compound, space group, case, theory, result
Bi2ZnTa3Zr3P9O40, "P2_1, #4", at a temperature of 300 K, ML-r2SCAN, κ-weighted median phonon speed 2.0 km/s
Pu6Ga3Sb2Au3, "I4/mmm, #139", -, ML-r2SCAN, imaginary part of the dielectric function at 633 nm 19
Y5Mg4Co4, I4/m, -, ML-r2SCAN, imaginary dielectric function ε2 (interband only) at 0.5 eV 64
CaRu3, "Cmcm, #63", -, ML-LDA, V/N 17 Å3/atom